According to ML-r2SCAN, Ni₅ZnO₄ (space group P4/mmm, no. 123) has a predicted band gap Eg of 0.00 eV.
At the ML-r2SCAN+rVV10 with HSE06 band edges level, cubic BP(110) covered by cubic Cs₂TeBr₆(111) shows a VBO (Cs₂TeBr₆ − BP) of -0.85 eV.
According to ML-r2SCAN with HSE06's shift, a-Ti₂₀.₈Ta₁₀.₇O₆₈.₅ (remark: a learned potential made the glass; this method failed a lab check) has a predicted E_Tauc of 4.14 eV.
According to ML-r2SCAN+rVV10, monolayer PdSe2 on Re(0001) has an unrelaxed separation energy per unit area of 4.02 J/m2.
At the ML-r2SCAN level, Ba₅B₄UO₁₄ (space group P4/mnc, no. 128) (remark: without LO-TO splitting) shows a highest Γ-point phonon frequency of 1370 cm-1.
According to ML-r2SCAN with HSE06 band edges, V₂Ga₅/BeTe(001) (remark: this method failed a lab check) has a Schottky barrier Φn of 1.69 eV.
According to ML-r2SCAN, Mg₂Rh (space group P1̄, no. 2) has a compression modulus of 78 GPa.
According to ML-r2SCAN, a-Hf₂₄.₄Al₁₀Sc₁.₄O₆₀.₃N₃.₈ (remark: a learned potential made the glass) has a static relative permittivity of 17.1.
At the ML-HSE06 on a learned potential's paths level, actinium vacancy migration in Ac₂Y₂TiO₈ (space group Pnma, no. 62) (ion charge: 3, path: the easiest) shows a migration energy of 2.36 eV.
According to ML-r2SCAN+rVV10, La₃CrSe₆ (space group Pnnm, no. 58) has an effective mass of electrons of 0.47 m_e.
According to ML-r2SCAN with HSE06 band edges, MoIr/AlN(0001̄) (remark: this method failed a lab check) has a Schottky barrier Φn of 2.54 eV.
At the ML-r2SCAN level, MgIrNbO₆ (space group P4₂nm, no. 102) shows a formation energy of -2.12 eV/atom.
At the ML-r2SCAN+rVV10 level, a (100)-oriented surface of Ga₂SbP (space group Pmn2₁, no. 31) shows an ionisation energy of 4.95 eV.
At the ML-r2SCAN+rVV10 level, C₂H₁₀CdCl₄N₂ (ethylenediammonium tetrachlorocadmate) (space group P2₁/c, no. 14) shows a modulus of rigidity (G) of 9.2 GPa.
According to ML-r2SCAN, Ti₃Ge₂N₂ (space group P3̄m1, no. 164) has a ħω_p of 4.49 eV.
According to ML-r2SCAN, Ba₂VN₃ (space group C2/c, no. 15) has a r2SCAN-calculated ε_inf of 6.52.
According to ML-r2SCAN, Hf₂ON₂ (space group Cc, no. 9) has a compression modulus of 214 GPa.
At the ML-r2SCAN level, Ti₃O₄ (space group P4₂/mnm, no. 136) shows an isotopically pure average lattice thermal conductivity at 300 K (r2SCAN, BTE) of 16.3 W m⁻¹ K⁻¹.
According to ML-HSE06 with spin–orbit coupling, the GaSb/In₀.₁₂₅Ga₀.₈₇₅Sb interface, pseudomorphic on In₀.₀₆₂₅Ga₀.₉₃₇₅Sb(001) (remark: this method failed a lab check) has a VBO (GaSb − In₀.₁₂₅Ga₀.₈₇₅Sb) of -0.02 eV.
According to ML-r2SCAN with hybrid band edges, a Ti₀.₆La₀.₄O₁.₅₄N₀.₁₇/GaN gate stack (remark: a learned potential made the glass; this method failed a lab check) has an electron tunneling barrier of 1.00 eV.
According to ML-r2SCAN, Y₈NiZn₂ (space group C2/m, no. 12) has a modulus of rigidity (G) of 22.7 GPa.
According to ML-r2SCAN+rVV10 with HSE06 band edges, cubic C(100) covered by hexagonal LaBr₃(101̄0) has a VBO (LaBr₃ − C) of -0.91 eV.
At the ML-r2SCAN+rVV10 level, Li₁₀Se₄S (space group R3̄m, no. 166) (at a temperature of 300 K) shows a κ_lat without phonon-isotope scattering of 5.1 W m⁻¹ K⁻¹.
At the ML model of the study of adsorption in HSE06+D4 (starting from r2SCAN's structures) level, a (001)-oriented surface of Au₇Se₄ (space group P2₁2₁2, no. 18) shows an E_ads of OH (HSE06+D4) of 1.09 eV.